Approximate values from a learned model for real and hypothetical materials (not calculations).

At the ML-HSE06 + SOC level, the Si1−xGex (x = 0.875)/Si1−xSnx (x = 0.125) heterojunction on a (001) Zn0.125Cd0.875Se substrate (remark: this method failed a lab check) shows a conduction band lineup (second layer measured from the first layer) of -0.17 eV.
According to ML-HSE06 + SOC, Zn0.5Cd0.5S0.1875Se0.5625Te0.25/InP on In0.8125Ga0.1875P(001) (remark: this method failed a lab check) has a conduction band lineup (second layer measured from the first layer) of -0.01 eV.
At the ML-HSE06 + SOC level, the CdSe/GaSb heterojunction on a (001) GaSb substrate (remark: this method failed a lab check) shows a conduction band lineup (second layer measured from the first layer) of 0.64 eV.
According to ML-HSE06 + SOC, the Al0.625Ga0.375As0.25Sb0.75/AlAs heterojunction on a (001) InP substrate (remark: this method failed a lab check) has a conduction band lineup (second layer measured from the first layer) of -0.42 eV.
According to ML-HSE06 + SOC, the AlAs1−xPx (x = 0.1875)/Al0.875Ga0.125As0.5P0.5 heterojunction on a (001) GaAs substrate (remark: this method failed a lab check) has a conduction band lineup (second layer measured from the first layer) of -0.09 eV.
At the ML-HSE06 + SOC level, the InxGa1−xAs (x = 0.125)/AlAs heterojunction on a (110) GaAs substrate (remark: this method failed a lab check) shows a conduction band lineup (second layer measured from the first layer) of 0.20 eV.
At the ML-HSE06 + SOC level, Al0.75Ga0.25As0.5P0.5/GaAs0.75P0.25 on GaAs(110) (remark: this method failed a lab check) shows a conduction band lineup (second layer measured from the first layer) of 0.00 eV.
According to ML-HSE06 + SOC, the GaAs1−xPx (x = 0.0625)/GaAs1−xPx (x = 0.6875) heterojunction on a (110) GaAs substrate (remark: this method failed a lab check) has a conduction band lineup (second layer measured from the first layer) of 0.16 eV.